rhombohedral Ag4 Al3 Er2 Ga6 Sc9 in R$\bar{3}$m by ML-r2SCAN meta-GGA (remark: probably metallic, and in good metals electrons carry most of the heat) => minimum lattice thermal conductivity 0.813 W/(m·K)
La4Ni2Cu5 in P2/m by ML-r2SCAN meta-GGA => current spin polarization 1 %
monoclinic La1 Sb1 Se1 in C2/m by ML-r2SCAN with spin–orbit coupling => r2SCAN+SOC band gap 0.16 eV
orthorhombic Au1 Ga2 Ir6 Pd8 Pt4 in Fdd2 by ML-r2SCAN meta-GGA => elastic constant C$_{12}$ 194 GPa